YSrTh2Se4 (Pmm2)
functional: ML-r2SCAN+rVV10
Drude plasma energy ħΩ_p: 4.0 eV

hexagonal BeO(11-20)/orthorhombic SrSnO3(010)
functional: ML-r2SCAN+rVV10 with HSE06 band edges
hole barrier from the film into the substrate: -0.6 eV